Values estimated by a neural network (not first-principles results).

ML-DFT-r2SCAN run on CaNiSi3 (space group I4mm) finished: optical reflectivity R at 650 nm = 50.2 %
ML-DFT-r2SCAN run on Zr2VCu (space group P4/mmm) finished: optical reflectivity R at 650 nm = 54.2 %
ML-r²SCAN+rVV10 run on GeSb2SeY4 (space group P2/m) finished: optical reflectivity R at 650 nm = 37.2 %
ML-DFT-r2SCAN run on TiTa2B6 (space group P6/mmm) finished: optical reflectivity R at 650 nm = 66.2 %
ML-DFT-r2SCAN run on GaPt6Ti (space group Pmm2) finished: optical reflectivity R at 650 nm = 61.1 %
ML-DFT-r2SCAN run on CrMo8 (space group I4/mmm) finished: optical reflectivity R at 650 nm = 60.9 %
ML-DFT-r2SCAN run on Ca2Ir (space group Fm-3m) finished: optical reflectivity R at 650 nm = 49.3 %
ML-DFT-r2SCAN run on Co9Ga6P4Rh9Y6 (space group P6_3mc) finished: optical reflectivity R at 650 nm = 55.8 %
ML-DFT-r2SCAN run on Au4Sc5Zr (space group P4/mmm) finished: optical reflectivity R at 650 nm = 55.0 %
ML-DFT-r2SCAN run on Ag2FeNb (space group I4/mmm) finished: optical reflectivity R at 650 nm = 57.4 %
ML-DFT-r2SCAN run on ordered La2Mg0.5Zn2.5 (space group P4/mmm) finished: optical reflectivity R at 650 nm = 65.3 %
ML-DFT-r2SCAN run on Fe3Ge3Ru3TiV2 (space group F-43m) finished: optical reflectivity R at 650 nm = 60.5 %
ML-DFT-r2SCAN run on Ag8Ba3Ca9Sn8 (space group Pmmm) finished: optical reflectivity R at 650 nm = 48.7 %
ML-DFT-r2SCAN run on Ag18As15Ba4Ge2 (space group Pmm2) finished: optical reflectivity R at 650 nm = 40.7 %
ML-DFT-r2SCAN run on CuGe3SnSr3 (space group Cm) finished: optical reflectivity R at 650 nm = 44.3 %
ML-DFT-r2SCAN run on Cu8Fe15Pt12Ta6Zr4 (space group Cmcm) finished: optical reflectivity R at 650 nm = 57.0 %